Machine-learning estimates, not calculations

[ML-estimated r²SCAN+rVV10] hexagonal tantalum diboride (10-11)/hexagonal vanadium aluminum carbide (0001): work of separation per unit area = 4.69 J m⁻²
[ML-estimated r²SCAN+rVV10] WC-type zirconium monotelluride (10-11)/trigonal Co₂AlSi₂(0001): work of separation per unit area = 2.82 J m⁻²
[ML-estimated r²SCAN+rVV10] cubic zirconium dodecaboride (110)/β-Ta₂N(10-10): work of separation per unit area = 4.42 J m⁻²
[ML-estimated r²SCAN+rVV10] cubic MgPd(100)/cubic holmium monotelluride (100): work of separation per unit area = 2.14 J m⁻²